crystal, functional, remark, Schottky barrier to the conduction band [eV]
W(100)/single-layer Bi2Se3 contact, ML-r2SCAN+rVV10 with HSE06 band edges, this method failed a lab check, -0.48
Cd(10-10)/single-layer Bi2Se3 contact, ML-r2SCAN+rVV10 with HSE06 band edges, this method failed a lab check, -0.84
Rh(110)/single-layer α-In2Se3 (tetrahedral In down) contact, ML-r2SCAN+rVV10 with HSE06 band edges, this method failed a lab check, 0.28
Y(0001)/single-layer PbI2 contact, ML-r2SCAN+rVV10 with HSE06 band edges, this method failed a lab check, 1.20
NiSi2(110)/single-layer BiOBr contact, ML-r2SCAN+rVV10 with HSE06 band edges, this method failed a lab check, -0.19
Ti3C2Cl2/single-layer ZrS3 contact, ML-r2SCAN+rVV10 with HSE06 band edges, this method failed a lab check, 0.18
monolayer α-In2Se3 (tetrahedral In down) on Re(10-10), ML-r2SCAN+rVV10 with HSE06 band edges, this method failed a lab check, 0.29
graphite/single-layer α-In2Se3 (octahedral In down) contact, ML-r2SCAN+rVV10 with HSE06 band edges, this method failed a lab check, -0.17
Rh(111)/single-layer GeS contact, ML-r2SCAN+rVV10 with HSE06 band edges, this method failed a lab check, 0.89
CoSi2(110)/single-layer BiOI contact, ML-r2SCAN+rVV10 with HSE06 band edges, this method failed a lab check, -0.26
monolayer α-In2Se3 (tetrahedral In down) on RuO2(110), ML-r2SCAN+rVV10 with HSE06 band edges, this method failed a lab check, 0.96
monolayer BiOBr on TiC(100), ML-r2SCAN+rVV10 with HSE06 band edges, this method failed a lab check, -0.20